Surrogate-model predictions

crystal; theory; remark; work of separation [J/m2]
β-Co(111) grown on GaP(110); surrogate r2SCAN+rVV10; this method failed a lab check: work of separation; 2.5
Sn(100) grown on TiSb₂(101); surrogate r2SCAN+rVV10; -; 1.2
Pm-3m ScPt3(111) on Pm-3m SrTiO3(110); surrogate r2SCAN+rVV10; this method failed a lab check: work of separation; 1.4
YPo(100) grown on PrOBr(001); surrogate r2SCAN+rVV10; this method failed a lab check: work of separation; 0.3
P63/mmc V2GaC(0001) on Pnma SrCO3(100); surrogate r2SCAN+rVV10; this method failed a lab check: work of separation; 1.5
AlInN₂(010) [wurtzite (10-10)] grown on ZnO(0001)A; surrogate r2SCAN+rVV10; -; 2.4
R-3 Mo3Te4(01-12) on P-3m1 PtTe2(0001); surrogate r2SCAN+rVV10; -; 0.3
Er(10-11) grown on AlTi₄N₃(0001); surrogate r2SCAN+rVV10; -; 3.3